Machine-learning estimates for real and hypothetical materials (not calculations)

ML-r2SCAN meta-GGA run on LiCaBe2(BO3)2F (space group P-31c), at 300 K finished: lattice contribution to thermal conductivity in the isotopically pure limit = 6 W m-1 K-1
ML-r²SCANh run on Ba3Sr2V5N5O10 (space group P3m1) (remark: without LO-TO splitting) finished: highest-frequency Γ mode without LO–TO splitting = 1040 cm⁻¹
ML-r²SCAN+U+rVV10 and HSE06 run on lithium chromium vanadium oxide (Li4CrV3O8) (space group R-3m) finished: high-frequency relative permittivity = 4.5
an ML model of the study of a defect (r²SCAN+rVV10, against HSE06's band edges) run on As2Te3 (space group R-3m), F_i (remark: further charges may be stable) finished: mid-gap defect formation energy in the most favourable chemical-potential limit = 0.9 eV